Surrogate-model predictions for possibly hypothetical materials (not simulated directly)

Compound  Symmetry  Method  Remark  Result
cubic Au4 Sn3  I$\bar{4}$3d, no. 220  ML-r²SCAN  -  bare plasma frequency ω$_{pl}$ 5.58 eV
orthorhombic Mo5 Ni6 Ru1(110) surface  Immm, no. 71  ML-r²SCAN  -  workfunction 4.52 eV
Zr$_2$Rh on a Ge(110) substrate  -  ML-r²SCAN  -  interfacial energy σ -0.35 J m⁻²
CdO2  Pa-3  ML-HSEsol  -  predicted band gap E$_g$ 3.25 eV
orthorhombic PtGe$_2$(101) contact to cubic MgO(100), lattice match 2  -  ML-r²SCAN+rVV10 with HSE06 band edges  this method failed a lab check  Schottky barrier Φ$_n$ 3.63 eV
amorphous iron-chromium-tantalum-boron (54 at.% Fe, 16 at.% Cr, 6 at.% Ta and 24 at.% B)  -  ML-r²SCAN  a learned potential made the glass; the modulus is about 15% above a fully relaxed glass's  elastic modulus (E) 178 GPa
monoclinic Au2 O3  C2/m, no. 12  ML-r²SCANh  without LO-TO splitting  highest Γ-point phonon frequency 668 1/cm
1L PdSe$_2$ on a Ta$_2$Se electrode  -  ML-r²SCAN+rVV10 with HSE06 band edges  this method failed a lab check  Schottky barrier Φ$_n$ 0.60 eV